Estimated by a model fitted to DFT

compound; space group; case; theory; remark; result
zinc-blende InP; F-43m; substitutional Nb on the In site next to one Mn atom in place of a host In atom; surrogate HSE06; -; binding energy (positive if they attract) (Mn_In(-1) + Nb_In(+1) → Mn_In–Nb_In(0)) 0.48 eV
bixbyite In2O3; -; P on In's site next to Y on In's site; ML-estimated HSE06; -; binding energy (Fermi level at mid-gap) 0.3 eV
diamond cubic Si; Fd-3m; Sn on Si's site next to vanadium (V, which isn't a vacancy) on Si's site; ML-estimated HSE06; -; Eb ((Sn(Si)–vanadium(Si))¹⁺ formed from Sn(Si)⁰ + vanadium(Si)¹⁺, energy released on pairing) 0.31 eV
ceria (CeO2); Fm-3m; C_Ce-Cl_O pair; ML-estimated HSE06; shallow levels aren't counted; ε(+5/+3) − E_V 0.48 eV